# Values estimated by a neural network for real and hypothetical materials

compound, functional, remark, φ_Bn [eV]
P63/mmc Ti2AlC(0001) on I4/mmm Ba3In2O6(001), ML-r²SCAN+rVV10 with HSE06 band edges, this method failed a lab check, -0.39
P42/mnm MoO2(100) on Cmcm BaZnOS(010), ML-r²SCAN+rVV10 with HSE06 band edges, this method failed a lab check, 2.11
Pm-3m YZn(100) on Cmcm Al2TiO5(011), ML-r²SCAN+rVV10 with HSE06 band edges, this method failed a lab check, 0.41
film of TaN(11-20) (P-62m) on trigonal CaMg2Sb2(0001), ML-r²SCAN+rVV10 with HSE06 band edges, this method failed a lab check, 1.31
"film of hexagonal WN(10-10) on cubic BAs(110), fit 3", ML-r²SCAN+rVV10 with HSE06 band edges, this method failed a lab check, 1.18
film of body-centered tetragonal In(101) on cubic K2Se(110), ML-r²SCAN+rVV10 with HSE06 band edges, this method failed a lab check, 0.72
film of tetragonal FePt(101) on cubic LaAlO3(100), ML-r²SCAN+rVV10 with HSE06 band edges, this method failed a lab check, 1.37
film of monoclinic TaSe3(10-1) on monoclinic Te2O5(001), ML-r²SCAN+rVV10 with HSE06 band edges, this method failed a lab check, 0.42
film of orthorhombic Hf3AlN(021) on perovskite GdGaO3(001), ML-r²SCAN+rVV10 with HSE06 band edges, this method failed a lab check; 4f levels left out, 1.74
P4/mmm BaNb4O6(001) on Fm-3m NdN(100), ML-r²SCAN+rVV10 with HSE06 band edges, this method failed a lab check; 4f levels left out, -0.40
Fm-3m LaMg3(100) on P4/nmm ThOTe(001), ML-r²SCAN+rVV10 with HSE06 band edges, this method failed a lab check, -0.34
film of cubic YB12(111) on hexagonal MoTe2(0001), ML-r²SCAN+rVV10 with HSE06 band edges, this method failed a lab check, 0.64